Output of a DFT surrogate for materials that may not exist (not simulated directly):

| Crystal | Space group | Functional | Position of the lowest plasmon resonance [eV] |
|---|---|---|---|
| MoCoScSi2 | Fm-3, No. 202 | ML-r2SCAN meta-GGA | 19.4 |
| Bi2Pt6B | C2/m | ML-r2SCAN meta-GGA | 16.4 |
| UNiGe3 | P63/mmc, No. 194 | ML-r2SCAN meta-GGA | 16.5 |
| Nb6Pt7Al16 | P3121 | ML-r2SCAN meta-GGA | 19.6 |
| Au2VAl18TaLa4 | P4/mmm, No. 123 | ML-r2SCAN meta-GGA | 14.2 |
| PbTlSe2 | Fmm2, No. 42 | ML-r2SCAN meta-GGA | 10.4 |
| Pd4FeW5 | P4/mmm, No. 123 | ML-r2SCAN meta-GGA | 14.6 |
| AgHfMgSc | P4mm, No. 99 | ML-r2SCAN meta-GGA | 12.3 |
| AlDyTiGe | Amm2, No. 38 | ML-r2SCAN meta-GGA | 15.6 |
| WTl5O4 | C2/m, No. 12 | ML-r2SCAN meta-GGA | 6.1 |
| Tb2La2SiSb2 | I4/mmm, No. 139 | ML-r²SCAN+rVV10 | 13.0 |
| LaB2PtSi | Cmce, No. 64 | ML-r2SCAN meta-GGA | 16.1 |
| SnGaY4 | C2/c, No. 15 | ML-r2SCAN meta-GGA | 13.0 |
| Mg2Pt4Ge | P4/mmm | ML-r2SCAN meta-GGA | 16.5 |
| AlRu4Ta3 | R-3m, No. 166 | ML-r2SCAN meta-GGA | 19.6 |
| Ca3PtAl3 | C2/m | ML-r2SCAN meta-GGA | 12.1 |
| Co3La2P4 | P-4m2, No. 115 | ML-r2SCAN meta-GGA | 16.8 |
| Sc2Zn3P4 | P-4m2 | ML-r2SCAN meta-GGA | 16.8 |
| U22La3Ca2Si4 | Pm, No. 6 | ML-r2SCAN meta-GGA | 15.2 |
| Ni2IrW2 | Immm, No. 71 | ML-r2SCAN meta-GGA | 17.1 |
| AgGe3Te4 | Imm2, No. 44 | ML-r²SCAN+rVV10 | 16.4 |
| La8Sb5Te | I-4, No. 82 | ML-r²SCAN+rVV10 | 12.6 |
| Si3Zn2Os2 | C2/m | ML-r2SCAN meta-GGA | 20.6 |
| MnW | I4/m | ML-r2SCAN meta-GGA | 18.0 |
| Ta4Hf4B8C | C2/m, No. 12 | ML-r2SCAN meta-GGA | 22.5 |
| PtPd4Ag2Fe2Ba2 | P4/mmm, No. 123 | ML-r2SCAN meta-GGA | 9.1 |
| Ag3Cu2Sc2 | C2/m, No. 12 | ML-r2SCAN meta-GGA | 10.8 |
| V8Y3La4Sr | R-3m, No. 166 | ML-r²SCAN+rVV10 | 10.9 |
| Ho2Ir5Zn5 | Pmmm | ML-r2SCAN meta-GGA | 15.0 |
| Pd5GeAs | P4/mmm | ML-r2SCAN meta-GGA | 16.8 |
| CuPt3Co2 | P4/mmm, No. 123 | ML-r2SCAN meta-GGA | 22.8 |
| AgInCa | P-62m, No. 189 | ML-r2SCAN meta-GGA | 10.6 |